Machine-learning estimates, not calculations

Crystal  Method  Remark  Result
Cu2SnTe3(121)/Sn(100) stack  ML-estimated r²SCAN+rVV10  -  interface separation energy 0.7 J m⁻²
Pd(111)/SrTl(110) stack  ML-estimated r²SCAN+rVV10  -  interface separation energy 2.94 J m⁻²
PdCoO2(0001)/SiSe2(100) stack  ML-estimated r²SCAN+rVV10  this method failed a lab check: work of separation  interface separation energy 2.01 J m⁻²
BaMoO3(111)/ScAl3(111) stack  ML-estimated r²SCAN+rVV10  -  interface separation energy 3.23 J m⁻²
LaMg(110)/LaTaO4(100) stack  ML-estimated r²SCAN+rVV10  this method failed a lab check: work of separation  interface separation energy 1.57 J m⁻²
Pm-3m YZn(100) on Pnma Ca2Si(011)  ML-estimated r²SCAN+rVV10  this method failed a lab check: work of separation  interface separation energy 1.64 J m⁻²
ScGe(010)/Th2N2Te(102) stack  ML-estimated r²SCAN+rVV10  this method failed a lab check: work of separation  interface separation energy 1.32 J m⁻²
AuSn4(010)/InSb(100) stack  ML-estimated r²SCAN+rVV10  this method failed a lab check: work of separation  interface separation energy 1.09 J m⁻²
SrAg5(0001)/LaSn3(111) stack  ML-estimated r²SCAN+rVV10  -  interface separation energy 1.66 J m⁻²
Pnma PtSi(100) on R-3m HgIn(01-12)  ML-estimated r²SCAN+rVV10  -  interface separation energy 1.87 J m⁻²
SiC(110) (zinc blende structure)–Ce(111) interface  ML-estimated r²SCAN+rVV10  this method failed its lab check  work of interfacial separation per unit area 3.27 J m⁻²
Pm(0001)/LaP(100) stack  ML-estimated r²SCAN+rVV10  this method failed a lab check: work of separation  interface separation energy 1.81 J m⁻²
TiN(100)/K2PtCl6(100) stack  ML-estimated r²SCAN+rVV10  this method failed a lab check: work of separation  interface separation energy 0.71 J m⁻²
V(100)/SnO2(110) stack  ML-estimated r²SCAN+rVV10  this method failed a lab check: work of separation  interface separation energy 3.33 J m⁻²
YGa2(10-11)/Ni3Sn4(100) stack  ML-estimated r²SCAN+rVV10  -  interface separation energy 2.7 J m⁻²
P-31m Ta2N(0001) on Fd-3m PrPt2(111)  ML-estimated r²SCAN+rVV10  -  interface separation energy 3.96 J m⁻²
ZrSi(010)/Mg(10-10) stack  ML-estimated r²SCAN+rVV10  -  interface separation energy 1.88 J m⁻²
VIr3(111)/HfTe2(0001) stack  ML-estimated r²SCAN+rVV10  -  interface separation energy 1.09 J m⁻²
NiB(111)/Al(110) stack  ML-estimated r²SCAN+rVV10  -  interface separation energy 2.27 J m⁻²
Cu2HgGeS4(103)/GaAs(110) stack  ML-estimated r²SCAN+rVV10  -  interface separation energy 0.7 J m⁻²
Mo3Ge(100)/SnTe(110) stack  ML-estimated r²SCAN+rVV10  this method failed a lab check: work of separation  interface separation energy 2.25 J m⁻²
Ho(10-11)/CaMg2Bi2(0001) stack  ML-estimated r²SCAN+rVV10  this method failed a lab check: work of separation  interface separation energy 1.51 J m⁻²
SrVO3(110) (cubic perovskite structure)–Ni(001) interface  ML-estimated r²SCAN+rVV10  this method has passed no lab check, and failed one on pairs that react  work of interfacial separation per unit area 1.81 J m⁻²
Pnma PbBr2(001) on P4/nmm SrHCl(001)  ML-estimated r²SCAN+rVV10  -  interface separation energy 0.29 J m⁻²
In2O3(01−12) (corundum structure)–Ag(111) interface  ML-estimated r²SCAN+rVV10  this method failed a lab check: a work of adhesion's change between two substrates  work of interfacial separation per unit area 1.3 J m⁻²
ZrRu(110)/ZrW2(110) stack  ML-estimated r²SCAN+rVV10  -  interface separation energy 4.72 J m⁻²
NbAs(103)/LaMg(100) stack  ML-estimated r²SCAN+rVV10  -  interface separation energy 2.36 J m⁻²
P6/mmm CoSn(0001) on Cmcm ZrSi(001)  ML-estimated r²SCAN+rVV10  -  interface separation energy 3.56 J m⁻²
Ti3O(0001)/Ni3Si(111) stack  ML-estimated r²SCAN+rVV10  -  interface separation energy 5.3 J m⁻²
RuO2(110)/hexagonal NbN(10-10) stack  ML-estimated r²SCAN+rVV10  -  interface separation energy 1.55 J m⁻²
WTe2(001)/V2O5(001) stack  ML-estimated r²SCAN+rVV10  this method failed a lab check: work of separation  interface separation energy 0.34 J m⁻²
P4/mmm CuAu(110) on Pnma Ru4Si3(001)  ML-estimated r²SCAN+rVV10  -  interface separation energy 3.1 J m⁻²